Machine-learning estimates, not calculations

* film of MoSi2 (101) (I4/mmm) on Nb2C (201) (Pnma): surrogate r²SCAN+rVV10 work of separation W_sep 4.1 J m-2